# Learned estimates of DFT results for real and hypothetical materials (not first-principles results)

crystal, symmetry, functional, electron effective mass [m₀]
NiLaF5, "C2/c, #15", ML-r²SCAN+U, 25